Learned estimates of DFT results for known or invented materials (not first-principles results).

Q: What does ML-r2SCAN with HSE06 band edges give for mercury on the cesium site in Cs1 Hg1 Sb1 (Pbca) (remark: further charges may be stable)?
A: The (0/-1) thermodynamic transition level above the valence band edge is 0.37 eV.

Q: What does ML-hybrid DFT (HSE06) give for non-crystalline Ge33Si10As11Se39S7 (remark: a learned potential made the glass)?
A: The estimated band gap excluding tail states is 1.93 eV.

Q: What does ML-r2SCANh give for Ga1 Nb1 O3 (I4cm)?
A: The electronic dielectric constant is 6.20.

Q: What does ML-r2SCAN+rVV10 with HSE06 band edges give for the cubic LiBr(100)/tetragonal Ca4P2O(110) heterointerface?
A: The valence-band offset (LiBr minus Ca4P2O) is -3.31 eV.

Task: estimate the ML-DFT (r2SCAN) result for barium orthoborate (Ba3(BO3)2) (R-3c).
Answer: CBM effective mass 0.59 m_e

Q: What does ML-DFT (r2SCAN) give for Ge1 Se3 Si1 (P2_1/c)?
A: The estimated bandgap energy is 1.90 eV.

Q: What does ML-r2SCAN+rVV10 give for Pb5 Pd2 Te2 (P4/mmm)?
A: The bulk modulus is 53 GPa.

Q: What does ML-DFT (r2SCAN) give for Co1 Pd1 Zn2 (I4/mmm)?
A: The Drude plasma energy ħΩ_p is 4.55 eV.

Q: What does ML-DFT (r2SCAN) give for Cs2Ag2IrO7 (R-3c) (at 300 K)?
A: The κL (isotopically pure) is 2.22 W/m·K.

Task: estimate the ML-RPBE result for a Ba6 Co1 O2 Pb1(110) slab (Fm-3m).
Answer: RPBE ΔE_ads(*H) -0.56 eV

Task: estimate the ML-DFT (r2SCAN) result for a Zn gate electrode on amorphous SiO2 (remark: a learned potential made the glass).
Answer: unrelaxed W_sep 0.21 J/m2

Q: What does ML-r2SCAN+rVV10 give for non-crystalline (PbO)0.56(Ta2O5)0.167(ZrO2)0.25(Bi2O3)0.024 (remark: a learned potential made the glass)?
A: The E is 52.7 GPa.

Task: estimate the ML-r2SCAN+U and HSE06 result for Co1 Mg24 Ni7 O32 (Pm-3m).
Answer: εs 9.7

Q: What does ML-r2SCAN+rVV10 give for As8 Bi3 Sr14 Te2 (Imm2)?
A: The estimated bandgap energy is 0.00 eV.

Task: estimate the ML-r2SCAN+rVV10 result for monolayer PdSe2 on Ta(100).
Answer: unrelaxed work of adhesion 6.41 J/m2

Task: estimate the ML-r2SCAN+rVV10, without spin-orbit coupling, averaged at 300 K, over all directions result for KH7C3O3 (C2/m).
Answer: avg. mh* 4.4 m_e